| formula | symmetry | system | functional | remark | result |
|---|---|---|---|---|---|
| Br13 Ge10 N1 O1 | #1 | - | ML-r²SCAN+rVV10 shifted to the HSE06 gap | - | absorption threshold for vertical transitions at α = 1 μm⁻¹ 2.87 eV |
| Al3 B3 Fe6 Ga2 | #12 | - | ML-r2SCAN meta-GGA | - | current spin polarisation P 20 % |
| Mn1 Pt1 S4 | #12 | at 300 K | ML-r²SCAN+rVV10 | - | anharmonic linewidth/frequency (heat-capacity-weighted, %) 0.39 |
| Cr1 Na2 O4 | #148 | at 300 K | ML-r²SCAN+U | - | upper cut-off frequency enclosing 90% of the integrated spectral thermal conductivity κ(ω) 144 cm-1 |
| Au5 Mg6 Pd5 Sn4 Sr3 | #115 | - | ML-r2SCAN meta-GGA | - | elastic stiffness C33 104 GPa |
| ZnBe3O4 | I-42m | at 300 K | ML-r2SCAN meta-GGA | - | isochoric heat capacity per unit volume 3.09 MJ/(m³ K) |
| Y-doped TiO₂ glass (8 cation % Y) | - | - | ML-r²SCAN+rVV10 | a learned potential made the glass | average cation coordination 5.80 |
| BiSnO2Br | C2/m | - | ML-r²SCAN + spin-orbit coupling | - | k-linear conduction-band spin-splitting coefficient 0.0000 eV Å |